Estimated by a model fitted to DFT

surrogate r2SCAN+rVV10 predicts that AlP(111)A with a PtSe2(0001) overlayer (remark: this method failed a lab check: work of separation) has a work of separation W_sep of 0.74 J/m².

surrogate r2SCAN+rVV10 predicts that CoAl(110) bonded to Hf-ended SrHfO3(010) (remark: this method failed a lab check: a work of adhesion's change between two substrates) has a work of separation W_sep of 1.3 J/m².

surrogate r2SCAN+rVV10 gives Ce(001) on W2C(101) (ζ-Fe2N structure) (remark: this method has passed no lab check, and failed one on pairs that react) a work of separation W_sep of 4.05 J/m².

surrogate r2SCAN+rVV10 gives P6/mmm NbAu2(10-11) on P4/mmm NbIr(100) a work of separation W_sep of 3.95 J/m².

surrogate r2SCAN+rVV10 gives Sr3Ti2O7(001) with a HoTl(110) overlayer (remark: this method failed a lab check: work of separation) a work of separation W_sep of 1.28 J/m².

surrogate r2SCAN+rVV10 gives Na(110) bonded to VB(101) (remark: this method has passed no lab check, and failed one on pairs that react) a work of separation W_sep of 1.37 J/m².

surrogate r2SCAN+rVV10 predicts that PbS(110) with a V3B2(201) overlayer (remark: this method failed a lab check: work of separation) has a work of separation W_sep of 2.47 J/m².

surrogate r2SCAN+rVV10 predicts that TiPtGe(100) with a BiCuS2(001) overlayer has a work of separation W_sep of 1.84 J/m².

surrogate r2SCAN+rVV10 gives ScSe(100) with a Fe(100) overlayer a work of separation W_sep of 1.99 J/m².

surrogate r2SCAN+rVV10 predicts that P63/mmc Hf(10-10) on P-6m2 WN(0001) has a work of separation W_sep of 5.97 J/m².

surrogate r2SCAN+rVV10 gives Fm-3m Ag(110) on P-3m1 CaMg2Sb2(0001) (remark: this method failed a lab check: work of separation) a work of separation W_sep of 1.46 J/m².

surrogate r2SCAN+rVV10 predicts that Cu(111) with a MnPt(110) overlayer has a work of separation W_sep of 3.34 J/m².